Estimated by a model fitted to DFT

- P4/nmm Ta2Se(001) on P63/mmc GaSe(0001): ML-r²SCAN+rVV10 (remark: this method failed a lab check: work of separation) work of separation W_sep 0.34 J/m²
- WB (112) covered by Ba (110): ML-r²SCAN+rVV10 (remark: this method has passed no lab check, and failed one on pairs that react) work of separation W_sep 2.09 J/m²
- Fm-3m Pt(110) on Pbcm PbO(100): ML-r²SCAN+rVV10 (remark: this method failed a lab check: work of separation) work of separation W_sep 1.22 J/m²
- Fm-3m Yb(100) on I-43d Sc4C3(100): ML-r²SCAN+rVV10 (remark: this method failed a lab check: work of separation) work of separation W_sep 1.85 J/m²
- film of CaF2 (110) (Fm-3m) on CaCd2As2 (0001) (P-3m1): ML-r²SCAN+rVV10 work of separation W_sep 0.65 J/m²
- film of BaNbO3 (100) (Pm-3m) on In (001) (I4/mmm): ML-r²SCAN+rVV10 work of separation W_sep 0.96 J/m²
- film of YAg (110) (Pm-3m) on RbLaO2 (10-14) (R-3m): ML-r²SCAN+rVV10 (remark: this method failed a lab check: work of separation) work of separation W_sep 1.1 J/m²
- film of LaInO3 (100) (Pnma) on SiGe (110) (F-43m): ML-r²SCAN+rVV10 work of separation W_sep 1.95 J/m²